Every entry in this file is a machine-learned estimate of what the listed functional would return, not a calculated or measured result. Some random noise has been added.

With ML-estimated DFT-r2SCAN, the interface segregation energy (lowest-energy interface site minus semiconductor bulk site) for Li on Ge(110) with a substitutional Se atom at the interface (remark: an idealized interface) is about -2.8 eV.
Our ML-estimated DFT-r2SCAN estimate of the minimum segregation energy (interface minus semiconductor interior, at the most favourable site) for the CaSi/SiGe(100) heterointerface hosting S at an interstitial site (remark: an idealized interface) is about -3.9 eV.
ML-estimated DFT-r2SCAN predicts the best-site segregation energy (interface minus semiconductor interior) for the Mn_i defect at the boundary between Ge(100) and a film of MoSi2 (remark: an idealized interface) to be about -3.88 eV.
As for an interface between Y3Si5 and Ge(110) containing S substituting for Ge (remark: an idealized interface), the energy of segregation (dopant at the optimal interface site minus dopant in the semiconductor) with ML-estimated DFT-r2SCAN comes out at -2.78 eV.
For the Sb_Si substitutional defect at the plane of contact between Yb3Si5 and SiGe(100) (remark: an idealized interface), we find the ML-estimated DFT-r2SCAN minimum segregation energy (interface minus semiconductor interior, at the most favourable site) to be -0.7 eV.
When a substitutional Be atom at the junction of Y5Si3 and Ge(100) (remark: an idealized interface) is treated with ML-estimated DFT-r2SCAN, the interfacial dopant segregation energy is about -1.5 eV.
Q: What is the ML-estimated DFT-r2SCAN dopant segregation energy for an interface between amorphous Y0.8Sr0.2O1.4 and Si(100) containing the Cu interstitial (remark: an idealized interface; a learned potential made the glass)? A: -0.1 eV.
The ML-estimated DFT-r2SCAN dopant segregation energy (positive if the dopant prefers the semiconductor interior to every interface site) for Ru at an interstitial site located at the Ge(111)/Ti2N boundary (remark: an idealized interface) is -2.3 eV.
Based on ML-estimated DFT-r2SCAN, the interface segregation energy (lowest-energy interface site minus semiconductor bulk site) for one Ag atom in an interstitial position at the plane of contact between amorphous HfO2 and Si(100) (remark: an idealized interface; a learned potential made the glass) is estimated at -1.4 eV.
With exchange and correlation described by ML-estimated DFT-r2SCAN, the dopant segregation energy for S on the Si sublattice at an interface site in the Ti2Cu3/Si(110) stack (remark: an idealized interface) is -2.8 eV.
The ML-estimated DFT-r2SCAN result for the interface segregation energy of the RhSi/Ge(110) interface with the C interstitial (remark: an idealized interface) is -2.02 eV.
Estimated best-site segregation energy (interface minus semiconductor interior) for P substituting for Si located at the Si(100)/amorphous Ga2O3 boundary (remark: an idealized interface; a learned potential made the glass) (ML-estimated DFT-r2SCAN): -0.83 eV.
